Machine-learning estimates, not calculations

cubic MgAg(100) deposited on tetragonal NbTe4(110) / surrogate r²SCAN+rVV10 / ideal work of separation 1.35 J/m²